Estimates, from a fitted model

For each compound: ML-estimated characteristic Debye temperature [K]; ML-estimated enthalpy of formation from the elements [eV/atom]; ML-estimated room-temperature thermal conductivity [W/m·K]
BiNiS2 (space group #216) 230 -0.39 1.98
GaRu2C 400 -0.15 21.1
Na3Zn2NbO6 (space group #12) 460 -2.22 1.56
Sr2Sb3(PO)2 230 -1.34 1.63
SrK3Ta2N5 290 -0.94 2.10
TiNi2Ge 310 -0.57 9.3
TeRhSi3 350 -0.35 12.0
SrAl0.98Ga0.02Ge 250 -0.54 12.4
YRh3Al9 480 -0.73 12.8
Cs2BeTe2 120 -0.99 0.82
Mn3CoN 470 -0.28 14.2
Ir0.94Pt0.06 390 0.04 89
GeGa3 280 -0.06 37.0
Tb3CrSe1.5S4.5 280 -1.93 1.15
CeNd2YIn2 180 -0.50 2.84
AgHg2GaSe4 170 -0.36 0.70
Cd(NbO3)2 420 -2.58 2.70
B2CMg (space group #166) 970 -0.19 34.2
BaSn2.76In0.24 180 -0.52 6.5
ReB2Pt2C 340 -0.15 16.4
Ba2Co2Mn(SeO)2 230 -1.64 1.65
Rh7Zr3 330 -0.73 13.8
TaCo1.18Te3Pd0.05 170 -0.34 1.66
AgB2 530 0.17 54